Properties predicted by machine learning for known or invented materials.

Compound, Symmetry, Functional, Atomisation energy per atom [eV/atom]
monoclinic Rb2CuAuS2, C2/m, ML-r2SCAN+rVV10, 3.46
Ni2Al9, P2/m, ML-DFT-r2SCAN, 4.07
trigonal La9Mg9Fe4Pd7Au3, P-3m1, ML-DFT-r2SCAN, 3.88
orthorhombic ScPtAl3, Pnma, ML-DFT-r2SCAN, 4.91
NaCu3As2, C2/m, ML-r2SCAN+rVV10, 3.48
triclinic Er(NH3)Cl3, P-1, ML-DFT-r2SCAN, 4.03
orthorhombic cesium strontium iodide (CsSrI3), Cmcm, ML-r2SCAN+rVV10, 3.33
rhombohedral Y3ScIr8, R3m, ML-DFT-r2SCAN, 6.93
Ni3IrPd, P-1, ML-DFT-r2SCAN, 4.99
orthorhombic Hf2ZrRhAg2Al3, Amm2, ML-DFT-r2SCAN, 4.98
Sc4Ti3WC8, R-3m, ML-DFT-r2SCAN, 6.97
tetragonal Zr2FeCo5B2, P4/mbm, ML-DFT-r2SCAN, 5.62
AgZnLaS3, Cm, ML-DFT-r2SCAN, 4.21
tetragonal Ru2PtO6, P4_2/mnm, ML-DFT-r2SCAN, 4.90
trigonal Ca2YB2N4Br, P-3m1, ML-DFT-r2SCAN, 5.78
trigonal Th2HfS6, P-31m, ML-r2SCAN+rVV10, 6.19
monoclinic Sr4B2N5, C2/m, ML-DFT-r2SCAN, 5.08
tetragonal MgPdCr, P4/nmm, ML-DFT-r2SCAN, 3.40
tetragonal Sr2TiIn4PbO12, P4mm, ML-DFT-r2SCAN, 4.92
hexagonal RbRh2Al9, P6/mmm, ML-DFT-r2SCAN, 4.13
triclinic Cs2K2TaAsAu2S4, P-1, ML-r2SCAN+rVV10, 3.97
orthorhombic LaYAu2, Amm2, ML-DFT-r2SCAN, 4.67
tetragonal Pt12Sn3Bi, P4/mmm, ML-DFT-r2SCAN, 5.32
trigonal Tl2AgInSb2Te2Se4, P-3m1, ML-DFT-r2SCAN, 2.81